Properties predicted by machine learning for materials that may not exist (not first-principles results)

Calculations on Se_As in tetragonal zinc arsenide ZnAs2 (P43212) (Δμ at the growth limit of lowest defect ΔHf) with ML-r2SCAN with HSE06 band edges (remark: further charges may be stable) yield a charge-state 0 formation energy (EF at the VB maximum) of 1.71 eV. With ML-r2SCAN+rVV10 with HSE06 band edges, we obtain for P on Te's site in BiSiTe3 (R-3) (in the growth that favours it most) (remark: further charges may be stable) a charge-state 0 formation energy (EF at the VB maximum) of 1.27 eV. With ML-r2SCAN with HSE06 band edges, we obtain for interstitial O in Sc2O3 (P-3m1) (in the growth that favours it most) (remark: further charges may be stable) a charge-state 0 formation energy (EF at the VB maximum) of 2.74 eV. Calculations on V on Ga's site in GaAl3As4 (Pmn21) (in the growth that favours it most) with ML-r2SCAN with HSE06 band edges (remark: further charges may be stable) yield a charge-state 0 formation energy (EF at the VB maximum) of 1.21 eV. With ML-r2SCAN with HSE06 band edges, we obtain for Y_i in orthorhombic yttrium gallium oxide Y3GaO6 (Cmc21) (Δμ at the growth limit of lowest defect ΔHf) (remark: further charges may be stable) a charge-state 0 formation energy (EF at the VB maximum) of 7.56 eV. With ML-r2SCAN with HSE06 band edges, we obtain for Gd_Zr in tetragonal O4SiZr (I41/a) (Δμ at the growth limit of lowest defect ΔHf) (remark: further charges may be stable) a charge-state 0 formation energy (EF at the VB maximum) of 1.89 eV. With ML-r2SCAN with HSE06 band edges, we obtain for H_i in cubic ordered Ba0.25Sr0.75F2 (Pm-3m) (Δμ at the growth limit of lowest defect ΔHf) (remark: further charges may be stable) a charge-state 0 formation energy (EF at the VB maximum) of 3.07 eV. Calculations on Mn on In's site in V3In4HgSb4Se5 (R3m) (in the growth that favours it most) with ML-r2SCAN+rVV10 with HSE06 band edges (remark: further charges may be stable) yield a charge-state 0 formation energy (EF at the VB maximum) of 0.79 eV. Calculations on N_P in orthorhombic strontium indium phosphide Sr3In2P4 (Pnnm) (Δμ at the growth limit of lowest defect ΔHf) with ML-r2SCAN+rVV10 with HSE06 band edges (remark: further charges may be stable) yield a charge-state 0 formation energy (EF at the VB maximum) of 1.70 eV. With ML-r2SCAN with HSE06 band edges, we obtain for Cl on O's site in Ca2Hf7O16 (R-3) (in the growth that favours it most) (remark: further charges may be stable) a charge-state 0 formation energy (EF at the VB maximum) of 3.12 eV. With ML-r2SCAN with HSE06 band edges, we obtain for H_i in cubic titanium iron ruthenium silicide TiFeRuSi (F-43m) (Δμ at the growth limit of lowest defect ΔHf) (remark: further charges may be stable) a charge-state 0 formation energy (EF at the VB maximum) of 2.80 eV. Calculations on Va_Mg in trigonal calcium magnesium telluride CaMg2Te2 (P-3m1) (Δμ at the growth limit of lowest defect ΔHf) with ML-r2SCAN+rVV10 with HSE06 band edges (remark: further charges may be stable) yield a charge-state 0 formation energy (EF at the VB maximum) of 0.92 eV.